Estimates, from a fitted model

For each compound: ML-estimated formation enthalpy [eV/atom]; ML-estimated highest zone-centre phonon frequency [cm^-1]; ML-estimated atomic volume Ω [Å³ per atom]; ML-estimated bulk modulus B [GPa]
Sc2Se3, -1.91, 284, 24, 56
Rb3FeF6, -2.89, 495, 18.2, 36
SrIn, -0.50, 118, 34, 29
Li3NdGa3B3O12, -2.66, 1272, 10.6, 100
Ca9GdFe2Rh3, -0.26, 235, 28, 39
As3W4, -0.10, 303, 16.4, 190
Cd3Se2, -0.44, 204, 26, 44
Sn4Ge7, 0.01, 263, 27, 64
Fe(SbTe2)2, -0.15, 193, 29, 28
CrS2 (Fm-3m, no. 225), -0.75, 405, 16.4, 63
Li2Tm4HfO9, -3.56, 737, 12.5, 120
NbGaAs4O14, -1.74, 1030, 14.0, 44
Sc3Cu9Si2Rh3O22, -1.80, 823, 10.8, 160
YGe2, -0.66, 239, 21, 76
Sr2SmH7, -0.62, 1358, 13.2, 46
Cd2Si (Fm-3m, no. 225), 0.03, 202, 22, 63
FeN0.9009Ir0.0091, -0.21, 609, 9.8, 200
CuPF7 (P21/c, no. 14), -2.48, 1026, 13.1, 16
Al0.498Mn0.494Ni0.252Cu0.756, -0.24, 304, 13.0, 110
TiAg3, -0.01, 224, 16.9, 110
MnGeO4, -1.85, 787, 10.0, 150
Cs3NaMg3H10, -0.35, 1183, 17.0, 21
Ta3Mg (Pm-3n, no. 223), 0.06, 313, 18.4, 160
Sr4PtGe3O12, -2.42, 836, 13.8, 100
Mn0.6Sb0.4O2, -1.82, 772, 10.6, 190
AlGaTe3, -0.60, 362, 31, 30
Sn2O3, -1.73, 709, 15.9, 33
Na3AlBr6, -1.72, 339, 29, 16
NiGeO3, -1.72, 744, 9.8, 200
MgBr4, -1.10, 322, 31, 13
TiNi2Si, -0.66, 313, 12.1, 180
LuTlS2, -1.63, 263, 25, 52